Surrogate-model predictions for materials that may not exist (not calculations)

Within ML-r2SCAN+rVV10, trigonal RbLiNpCl6 (P-31c, #163) is found to have an electron band mass of 43 mₑ.

orthorhombic Cs2ZrAs2 (Ibam, #72) was studied in ML-DFT (r2SCAN), where its electron band mass equals 1.17 mₑ.

monoclinic ZnGeI4 (C2/m, #12) was studied in ML-r2SCAN+rVV10, where its electron band mass equals 0.43 mₑ.

orthorhombic C2HN3PbTe (Cmm2, #35) was studied in ML-r2SCAN+rVV10, where its electron band mass equals 0.60 mₑ.

Within ML-DFT (r2SCAN), Ba2MgO2Cl2 (I4/mmm) is found to have an electron band mass of 0.53 mₑ.

Within ML-r2SCAN+U, rhombohedral Fe3S3(PS4) (R3m, #160) is found to have an electron band mass of 6.0 mₑ.

tetragonal SrCuAsS3 (I4/mmm, #139) was studied in ML-DFT (r2SCAN), where its electron band mass equals 0.45 mₑ.

triclinic C9H13Cl3N2O (P-1, #2) was studied in ML-r2SCAN+rVV10, where its electron band mass equals 5.7 mₑ.